Formula; Method; Remark; Unrelaxed work of separation [J/m²]
a-ZrO2 covered by CdSb; ML-r2SCAN; a learned potential made the glass; 0.53
a-HfO2 covered by WPt; ML-r2SCAN; a learned potential made the glass; 2.35
a-HfO2 covered by CoRh; ML-r2SCAN; a learned potential made the glass; 1.85
crystalline Ti3AlN4 on amorphous ZrO2; ML-r2SCAN; a learned potential made the glass; 2.24